Machine-learning estimates, not calculations

monoclinic HfO2 [#14], N–N complex (N_O–N_O) by ML-HSE06 → E_b ((N_O–N_O) (q = +6) from N_O (q = +2) + N_O (q = +4), > 0 is attractive) 1.37 eV
wurtzite ZnO, Cd–Ga complex (Cd_Zn–Ga_O) by ML-HSE06 → E_b (Fermi energy at the valence band edge, > 0 is attractive) 0.17 eV
rutile (TiO2), C–F complex (C_O–F_O) by ML-predicted HSE06 → E_b ((C_O–F_O) (q = +5) from C_O (q = +4) + F_O (q = +1), > 0 is attractive) 0.08 eV
zinc-blende InP [F-43m], N on P's site next to Si on In's site by ML-estimated HSE06 → E_b ((N_P–Si_In) (q = +1) from N_P (q = 0) + Si_In (q = +1), > 0 is attractive) -0.09 eV